ML estimates for real and hypothetical materials.

With ML-r2SCAN+U, we obtain for iron indium sulfide (FeInS3) (R-3, No. 148) a ΔEf of -0.54 eV atom⁻¹.
Calculations on dicalcium silicate (Pnma, No. 62) with ML-r2SCAN, quasi-harmonic to first order yield an average linear CTE at 300 K (r2SCAN) of 7.9 ppm/K.